| compound | theory | remark | rigid work of separation [J/m2] |
|---|---|---|---|
| Al2O3 with a crystalline NiTaC2 overlayer | ML-r2SCAN | a learned potential made the glass | 1.38 |
| Al2O3 with a crystalline Zr3NiN4 overlayer, interfacial oxygen 7 nm⁻² | ML-r2SCAN | a learned potential made the glass | 3.54 |
| Al2O3 with a crystalline MoNb overlayer | ML-r2SCAN | a learned potential made the glass | 2.50 |
| SiO2 with a Ni3Ta overlayer | ML-r2SCAN | a learned potential made the glass | 0.88 |
| HfO2 with a Re3Sr overlayer, interfacial oxygen 2 nm⁻² | ML-r2SCAN | a learned potential made the glass | 2.62 |
| ZrO2 with a largely disordered La3Ir overlayer, interfacial oxygen 4.5 nm⁻² | ML-r2SCAN | a learned potential made the glass | 4.26 |
| HfO2 with a MnMo overlayer | ML-r2SCAN | a learned potential made the glass | 2.84 |
| Al2O3 with a crystalline Nb3HfC4 overlayer | ML-r2SCAN | a learned potential made the glass | 1.28 |
| HfO2 with a Pb3Ta overlayer | ML-r2SCAN | a learned potential made the glass | 0.33 |
| ZrO2 with a largely disordered PbTi overlayer | ML-r2SCAN | a learned potential made the glass | 1.92 |
| ZrO2 with an Ir3Ag overlayer | ML-r2SCAN | a learned potential made the glass | 1.18 |
| Ca3W on amorphous HfO2 | ML-r2SCAN | a learned potential made the glass | 2.93 |
| SiO2 with a La3Ni overlayer | ML-r2SCAN | a learned potential made the glass | 2.78 |
| Al2O3 with a PbSi3 overlayer | ML-r2SCAN | a learned potential made the glass | 0.69 |
| ZrO2 with a largely disordered HfNi overlayer | ML-r2SCAN | a learned potential made the glass | 4.53 |
| crystalline Nb3AgN4 on amorphous HfO2 | ML-r2SCAN | a learned potential made the glass | 1.79 |